{"formula": "BaRaPb₂O₆", "sg": "P1̄", "case": "(001) surface plane", "xc": "ML-r2SCAN", "valence band maximum below the vacuum level [eV]": 4.73}
{"formula": "Sr2ZnSiS5", "sg": "Cc", "case": "(001) surface", "xc": "ML-r²SCAN+rVV10", "valence band maximum below the vacuum level [eV]": 5.24}
{"formula": "BaTa₂O₆", "sg": "P3̄1m", "case": "(0001) surface plane", "xc": "ML-r2SCAN", "valence band maximum below the vacuum level [eV]": 4.70}
{"formula": "Tl2Cd31Be7S40", "sg": "P1", "case": "(011) surface", "xc": "ML-r²SCAN+rVV10", "valence band maximum below the vacuum level [eV]": 5.82}
{"formula": "CdBSiAs₃", "sg": "C222₁", "case": "(310) surface plane", "xc": "ML-r2SCAN", "valence band maximum below the vacuum level [eV]": 5.16}
{"formula": "AgAl5Te8", "sg": "C2", "case": "(100) surface", "xc": "ML-r²SCAN+rVV10", "valence band maximum below the vacuum level [eV]": 5.31}
{"formula": "TiO₂", "sg": "P4₂/n", "case": "(001) surface plane", "xc": "ML-r2SCAN", "valence band maximum below the vacuum level [eV]": 7.94}
{"formula": "KTl₄CO₃", "sg": "P6₃/mmc", "case": "(0001) surface plane", "xc": "ML-r2SCAN", "valence band maximum below the vacuum level [eV]": 3.91}